# Values estimated by a neural network for known or invented materials

Na₂Ga₅Ge₃ (P-4m2, No. 115) was studied in ML-r2SCAN, where its ε_2 at 3 eV excluding the intraband (Drude) term equals 21.5. Within ML-r2SCAN, AlNi9Sb3P2Pt7 (Im-3m) is found to have an ε_2 at 3 eV excluding the intraband (Drude) term of 13.2. Within ML-r2SCAN, CaPd₂Al₉ (P6/mmm, No. 191) is found to have an ε_2 at 3 eV excluding the intraband (Drude) term of 17.8. Yb2YAg3 (Cmmm) was studied in ML-r2SCAN, where its ε_2 at 3 eV excluding the intraband (Drude) term equals 6.62. VGa₂In₄ (P4/mmm, No. 123) was studied in ML-r2SCAN, where its ε_2 at 3 eV excluding the intraband (Drude) term equals 21.8. Al₆Zn₅PtRh₃Au₅ (Immm, No. 71) was studied in ML-r2SCAN, where its ε_2 at 3 eV excluding the intraband (Drude) term equals 11.4. AcPdCuIn (F-43m, No. 216) was studied in ML-r2SCAN, where its ε_2 at 3 eV excluding the intraband (Drude) term equals 8.0. Within ML-r2SCAN+rVV10, CuNb₂Te₄ (P3m1, No. 156) is found to have an ε_2 at 3 eV excluding the intraband (Drude) term of 13.2. Y2ZrTi3Co6 (P21212) was studied in ML-r2SCAN, where its ε_2 at 3 eV excluding the intraband (Drude) term equals 20.8. Ca3PdPt8 (R3m) was studied in ML-r2SCAN, where its ε_2 at 3 eV excluding the intraband (Drude) term equals 10.5. Within ML-r2SCAN, Dy₃Mg₃In₂Ga (P-1, No. 2) is found to have an ε_2 at 3 eV excluding the intraband (Drude) term of 12.5. Ni₂C₂Rh (C2/m, No. 12) was studied in ML-r2SCAN, where its ε_2 at 3 eV excluding the intraband (Drude) term equals 15.0. Pd₄In₅Ga₂ (P2/m, No. 10) was studied in ML-r2SCAN, where its ε_2 at 3 eV excluding the intraband (Drude) term equals 11.0. Within ML-r2SCAN, Hf₂ZrZn (P4mm, No. 99) is found to have an ε_2 at 3 eV excluding the intraband (Drude) term of 14.5. Zr8Sc4Ga7 (Pmmm) was studied in ML-r2SCAN, where its ε_2 at 3 eV excluding the intraband (Drude) term equals 13.2. Within ML-r2SCAN, TiIrAu₂ (P4/mmm, No. 123) is found to have an ε_2 at 3 eV excluding the intraband (Drude) term of 23.0. V₅Al₂Sb₃ (R-3m, No. 166) was studied in ML-r2SCAN, where its ε_2 at 3 eV excluding the intraband (Drude) term equals 16.1. Within ML-r2SCAN, Sc₂Co₅Te (Pbam, No. 55) is found to have an ε_2 at 3 eV excluding the intraband (Drude) term of 16.8. Within ML-r2SCAN, NbZr2Rh4Zn (Imm2) is found to have an ε_2 at 3 eV excluding the intraband (Drude) term of 21.4. As₃PIr₄Se₃O (P4mm, No. 99) was studied in ML-r2SCAN, where its ε_2 at 3 eV excluding the intraband (Drude) term equals 15.5. Within ML-r2SCAN, GeCa₂Ga₂Si₂ (Immm, No. 71) is found to have an ε_2 at 3 eV excluding the intraband (Drude) term of 18.0. Within ML-r2SCAN, Mg₇Au₂Ga (P3m1, No. 156) is found to have an ε_2 at 3 eV excluding the intraband (Drude) term of 10.7. TiRu₈Si₇ (Pm-3m, No. 221) was studied in ML-r2SCAN, where its ε_2 at 3 eV excluding the intraband (Drude) term equals 19.0. Within ML-r2SCAN, Y₃AlFe₂Si₃Sn₂ (P3, No. 143) is found to have an ε_2 at 3 eV excluding the intraband (Drude) term of 16.4. antiperovskite Co₃GaN was studied in ML-r2SCAN, where its ε_2 at 3 eV excluding the intraband (Drude) term equals 11.1. Bi14InGe (P4/mmm) was studied in ML-r2SCAN, where its ε_2 at 3 eV excluding the intraband (Drude) term equals 9.0. Within ML-r2SCAN, YGa₂Au₈ (C2/m, No. 12) is found to have an ε_2 at 3 eV excluding the intraband (Drude) term of 9.8. RhZnNb3 (P3m1) was studied in ML-r2SCAN, where its ε_2 at 3 eV excluding the intraband (Drude) term equals 19.6. Within ML-r2SCAN, Sr₂IrPt₃Sn₄ (P-4m2, No. 115) is found to have an ε_2 at 3 eV excluding the intraband (Drude) term of 6.33. Hf6Ti4Ga9Fe5Pt6 (Pc) was studied in ML-r2SCAN, where its ε_2 at 3 eV excluding the intraband (Drude) term equals 17.8. Within ML-r2SCAN, Sc₆Ti₃Ga₉As₈Rh₄ (Immm, No. 71) is found to have an ε_2 at 3 eV excluding the intraband (Drude) term of 17.1. Within ML-r2SCAN, ScPd₂ (P6₃/mmc, No. 194) is found to have an ε_2 at 3 eV excluding the intraband (Drude) term of 15.4.